Surrogate-model predictions

silicon, Li_i-Na_i pair by estimated HSE06 → E_B (neutral) 0 eV
hexagonal La2O3, Mg on La's site next to interstitial H by surrogate HSE06 (remark: shallow levels aren't counted) → 0/-2 level, VBM-referenced 3.65 eV
HfO2 [Pca21], Pd_int^0, polar orthorhombic by ML-predicted HSE06 → kinetic barrier to long-range diffusion 1.17 eV
CdTe, Mo(i) in the +2 charge state, zinc-blende by ML-predicted HSE06 → migration enthalpy 0.94 eV
β-Si3N4, Re on the Si site beside Nb on the Si site by surrogate HSE06 → binding energy of the +1 complex 0.62 eV
molybdenite (MoS2) [P63/mmc], complex of one La atom in place of a host Mo atom and one Mo atom in place of a host S atom at nearest-neighbour separation by ML-estimated HSE06 → charge-conserving binding energy for La_Mo(0) + Mo_S(+1) → La_Mo–Mo_S(+1) 0.71 eV
wurtzite BeO, C on O's site next to Ta on Be's site by ML-HSE06 → binding energy evaluated at mid-gap 3.76 eV
CaF2 [Fm-3m], complex of Nb substituting for Ca and a Be interstitial by ML-predicted HSE06 → binding energy (positive if they attract) (Nb_Ca(+1) + Be_i(0) → Nb_Ca–Be_i(+1)) 1.06 eV